# ML estimates for possibly hypothetical materials (not first-principles results)

When the Zn<sub>0.0625</sub>Mg<sub>0.9375</sub>S<sub>0.0625</sub>Se<sub>0.9375</sub>/Al<sub>0.4375</sub>In<sub>0.5625</sub>As interface on a (001) InAs substrate is calculated with ML-HSE06 + SOC (remark: this method failed a lab check), the hole barrier from the first layer into the second is -1.52 eV. We ran ML-r²SCAN+rVV10 on FeCdSeS(11-20) surface in R3m (from the bulk band edges) and found that its ionization energy is 5.30 eV. When the GaSb<sub>0.75</sub>As<sub>0.25</sub>/In<sub>0.1875</sub>Ga<sub>0.8125</sub>As<sub>0.5</sub>Sb<sub>0.5</sub> interface on a (001) GaSb substrate is calculated with ML-HSE06 + SOC (remark: this method failed a lab check), the hole barrier from the first layer into the second is 0.11 eV. We ran ML-HSE06 + SOC on the Al<sub>0.6875</sub>Ga<sub>0.3125</sub>As<sub>0.75</sub>P<sub>0.25</sub>/Ge interface on a (001) GaAs substrate (remark: this method failed a lab check) and found that its hole barrier from the first layer into the second is -1.11 eV. When Rb<sub>4</sub>RaI<sub>3</sub>Cl<sub>3</sub> in Pc is calculated with ML-r²SCAN+rVV10, the mean electron mass is 0.40 m_e. When Fe<sub>3</sub>Sn(001) surface in Fmm2 is calculated with ML-DFT-r2SCAN, the work function is 4.44 eV. When a TiAl<sub>3</sub> contact to Si(001) is calculated with ML-DFT-r2SCAN, the interface energy is 1.06 J/m². We ran ML-r²SCAN+rVV10 on Al2P4S13 in P-1 and found that its hole mass is 2.76 m_e. When a Mo<sub>2</sub>N contact to ZnO(000-1) is calculated with ML-DFT-r2SCAN, the interface energy is 0.17 J/m². We ran ML-DFT-r2SCAN on SiO<sub>2</sub>/HfO<sub>2</sub> (amorphous, oxide dipole layer with Ba/Li = 75/25) (remark: a learned potential made the glass; this method failed a lab check; the HfO2 is largely crystalline) and found that its threshold shift is -1.304 V. When the InAs/In<sub>0.4375</sub>Al<sub>0.5625</sub>As<sub>0.125</sub>Sb<sub>0.875</sub> interface on a (110) InP<sub>0.125</sub>Sb<sub>0.875</sub> substrate is calculated with ML-HSE06 + SOC (remark: this method failed a lab check), the electron barrier from the first layer into the second is 1.27 eV. We ran ML-DFT-r2SCAN on Zn4P6N12S in I-43m (at 300 K) and found that its isotopically pure lattice thermal conductivity is 31.1 W/(m K). When CuCoGeS<sub>4</sub> in Imma is calculated with ML-DFT-r2SCAN (remark: without LO-TO splitting), the top optical phonon is 417 cm-1. We ran an ML model of a dielectric-dependent hybrid + SOC on the KTaO<sub>3</sub>/AgTaO<sub>3</sub> interface on a (001) KTa<sub>0.25</sub>Sb<sub>0.75</sub>O<sub>3</sub> substrate (remark: this method failed a lab check) and found that its hole barrier from the first layer into the second is -0.70 eV. When LaCo2GeN in Cmcm is calculated with ML-DFT-r2SCAN, the predicted band gap is 0.00 eV. When V<sub>4</sub>Rh<sub>4</sub>Ir<sub>5</sub>(121) surface in I4/m is calculated with ML-DFT-r2SCAN, the adsorption energy of F by r2SCAN is -1.43 eV. We ran ML-r²SCAN with HSE06's shift on Ga<sub>24</sub>Sn<sub>16</sub>As<sub>8</sub>Se<sub>52</sub> glass (at.%) (remark: a learned potential made the glass; this method failed a lab check) and found that its predicted Tauc gap is 1.26 eV. We ran ML-r²SCAN+rVV10 on Cl3F3Mg2Ru in P2_1/m and found that its hole mass is 7.7 m_e. When BaH2Se2O8 in P21/c is calculated with ML-DFT-r2SCAN (remark: without LO-TO splitting), the top optical phonon is 3275 cm-1. When Mg<sub>4</sub>Nb<sub>6</sub>Mo<sub>6</sub>Ge<sub>2</sub>C<sub>9</sub>(001) surface in C2/m is calculated with ML-RPBE, the adsorption energy of CO by RPBE is -0.49 eV. When non-crystalline Fe<sub>56</sub>Zr<sub>17</sub>Pb<sub>6</sub>Si<sub>21</sub> (at.%) is calculated with ML-DFT-r2SCAN (remark: a learned potential made the glass), the density is 7.13 g/cm³. When MgRu3 in P4/mmm is calculated with ML-DFT-r2SCAN, the phonon-limited resistivity at 300 K is 20.4 μΩ cm. When Ge<sub>16</sub>Si<sub>43</sub>Se<sub>41</sub> glass (at.%) is calculated with ML-r²SCAN with HSE06's shift (remark: a learned potential made the glass; this method failed a lab check), the predicted Tauc gap is 1.39 eV. When the SrSn<sub>0.75</sub>Zr<sub>0.25</sub>O<sub>3</sub>/PbSnO<sub>3</sub> interface on a (001) SrHfO<sub>3</sub> substrate is calculated with an ML model of a dielectric-dependent hybrid + SOC (remark: this method failed a lab check), the hole barrier from the first layer into the second is -1.12 eV. When CuPd(110) in contact with Co-terminated CoSi(111) is calculated with ML-r²SCAN+rVV10 (remark: this method failed a lab check), the work of separation is 3.48 J/m². We ran ML-DFT-HSE06 on Ga on Al's site in Al2(CN2)3 in R-3c (remark: further charges may be stable) and found that its transition level above valence band (0/-1) is 3.86 eV. We ran ML-r²SCAN with HSE06's shift on (HfO<sub>2</sub>)<sub>0.464</sub>(SiO<sub>2</sub>)<sub>0.431</sub>(Al<sub>2</sub>O<sub>3</sub>)<sub>0.105</sub> glass (remark: a learned potential made the glass; this method failed a lab check) and found that its predicted Tauc gap is 5.96 eV. When Sn and Ti on each other's sites in Ti2Sn3 in Cmce (charge: 0) is calculated with ML-DFT-r2SCAN, the energy to exchange two nearby atoms is 2.05 eV. We ran ML-r²SCAN+rVV10 with HSE06 band edges on Fd-3m Ti2C(100) on P21/m ZrS3(001) (remark: this method failed a lab check) and found that its electron barrier is 0.08 eV. We ran ML-DFT-r2SCAN on LaPdBi(502) surface in P2<sub>1</sub>3 and found that its work function is 3.41 eV. When the (130) facet of Ca<sub>2</sub>SnO<sub>4</sub> (calcium orthostannate) in Pbam is calculated with ML-DFT-r2SCAN, the ionization energy is 4.90 eV. We ran ML-DFT-r2SCAN on WNiB<sub>3</sub> in Cmcm and found that its energy of formation is -0.21 eV/atom.